Estimated by a model fitted to DFT

ML-estimated r2SCAN+rVV10 predicts that a cubic PtAl(111)/rhombohedral RbTmS2(0001) stack (remark: this method failed a lab check: work of separation) has a W_sep of 0.48 J/m². ML-estimated r2SCAN+rVV10 predicts that Pd(111) on KCl(110) (rock salt structure) (remark: this method failed a lab check: a work of adhesion's change between two substrates) has a W_sep of 0.65 J/m². ML-estimated r2SCAN+rVV10 gives an orthorhombic GeSe(100)/hexagonal MgTe(10-10) stack a W_sep of 0.39 J/m². ML-estimated r2SCAN+rVV10 predicts that the interface between V(110) and VSi-terminated V3Si(001) (remark: this method has passed no lab check, and failed one on pairs that react) has a W_sep of 5.18 J/m². ML-estimated r2SCAN+rVV10 predicts that a hexagonal Nb5N6(10-10)/tetragonal BiOF(001) stack (remark: this method failed a lab check: work of separation) has a W_sep of 1.64 J/m². ML-estimated r2SCAN+rVV10 predicts that a cubic FeNi3(110)/cubic Li2Se(110) stack (remark: this method failed a lab check: work of separation) has a W_sep of 1.36 J/m². ML-estimated r2SCAN+rVV10 predicts that a tetragonal ZrAl3(101)/tetragonal CdZnTe2(100) [zincblende (110)] stack (remark: this method failed a lab check: work of separation) has a W_sep of 1.11 J/m². ML-estimated r2SCAN+rVV10 predicts that Os(0001) on ScN(001) (rock salt structure) (remark: this method failed its lab check) has a W_sep of 2.22 J/m². ML-estimated r2SCAN+rVV10 gives a tetragonal SnO2(101)/rhombohedral RbHoSe2(10-14) stack a W_sep of 0.95 J/m². ML-estimated r2SCAN+rVV10 gives a tetragonal InGaAs2(100) [zincblende (110)]/spinel ZnCr2O4(110) stack a W_sep of 1.36 J/m². ML-estimated r2SCAN+rVV10 gives a hexagonal Nb2GaC(0001)/cubic BaSnO3(110) stack (remark: this method failed a lab check: work of separation) a W_sep of 3.65 J/m². ML-estimated r2SCAN+rVV10 predicts that TiN(001) on BaO-ended BaSnO3(001) (cubic perovskite structure) (remark: this method failed a lab check: a work of adhesion's change between two substrates) has a W_sep of 0.9 J/m². ML-estimated r2SCAN+rVV10 predicts that an orthorhombic PtSi(100)/hexagonal ScB2(10-11) stack has a W_sep of 3.14 J/m². ML-estimated r2SCAN+rVV10 predicts that a chalcopyrite MgGeAs2(110)/cubic Mg2Sn(111) stack has a W_sep of 0.81 J/m². ML-estimated r2SCAN+rVV10 gives a C40 TaGe2(10-11)/body-centered tetragonal In(110) stack a W_sep of 1.67 J/m². ML-estimated r2SCAN+rVV10 predicts that a hexagonal Ru(0001)/rhombohedral KHoS2(10-14) stack (remark: this method failed a lab check: work of separation) has a W_sep of 1.69 J/m². ML-estimated r2SCAN+rVV10 gives a bcc Li(110)/hexagonal Zr(0001) stack a W_sep of 1.95 J/m². ML-estimated r2SCAN+rVV10 predicts that a cubic Fe(110)/rhombohedral B6P(0001) stack (remark: this method failed a lab check: work of separation) has a W_sep of 3.95 J/m². ML-estimated r2SCAN+rVV10 predicts that the interface between Cu3Au(111) and La-terminated La2SiO5(010) (remark: this method failed a lab check: a work of adhesion's change between two substrates) has a W_sep of 0.9 J/m². ML-estimated r2SCAN+rVV10 gives a cubic InP(110)/cubic Rb2Se(110) stack a W_sep of 0.62 J/m². ML-estimated r2SCAN+rVV10 predicts that Pm-3m LaPd3(111) on P4bm Ba2TiSi2O8(110) (remark: this method failed a lab check: work of separation) has a W_sep of 1.72 J/m². ML-estimated r2SCAN+rVV10 predicts that a trigonal Sc2C(10-10)/rhombohedral CuAlO2(11-20) stack (remark: this method failed a lab check: work of separation) has a W_sep of 1.7 J/m². ML-estimated r2SCAN+rVV10 predicts that Fd-3m YRh2(100) on I4/mmm Hf3Te2(001) has a W_sep of 1.55 J/m². ML-estimated r2SCAN+rVV10 gives a cubic NiMnSb(111)/rhombohedral TlErS2(0001) stack (remark: this method failed a lab check: work of separation) a W_sep of 1.04 J/m².